Surrogate-model predictions

Compound	Symmetry	Case	Theory	Remark	Result
rutile SnO2	-	Nb on the Sn site adjacent to Re on the Sn site	surrogate HSE06 hybrid DFT	shallow levels aren't counted	(3+/2+) CTL above the VBM 1.91 eV
HfSiO4	I41/amd	Mg on Si's site next to a vacancy of Hf	ML-estimated HSE06 hybrid DFT	shallow levels aren't counted	(4-/6-) CTL above the VBM 3.13 eV
diamond cubic Si	-	Sb on a lattice site complexed with an interstitial vanadium atom	ML-predicted HSE06 hybrid DFT	shallow levels aren't counted	(+/0) CTL above the VBM 0.95 eV
β-Ga2O3	-	As_Ga-Co_i complex	ML-predicted HSE06 hybrid DFT	shallow levels aren't counted	(2+/+) CTL above the VBM 2.44 eV
monoclinic ordered Hf0.5Zr0.5O2	Pc	In_Zr-Mg_Hf complex, chemically ordered alloy	estimated HSE06 hybrid DFT	shallow levels aren't counted	(0/-) CTL above the VBM 1.01 eV
monoclinic InGaZnO4	P2/m	Ag_In-v_Zn complex, chemically ordered alloy	ML-predicted HSE06 hybrid DFT	shallow levels aren't counted	(3-/4-) CTL above the VBM 2.32 eV
ferroelectric orthorhombic HfO2	-	La_Hf-Te_O complex	ML-HSE06 hybrid DFT	shallow levels aren't counted	(5+/3+) CTL above the VBM 0.96 eV
α-quartz SiO2	P3221	Be_Si-N_O complex	ML-estimated HSE06 hybrid DFT	shallow levels aren't counted	(-/2-) CTL above the VBM 4.77 eV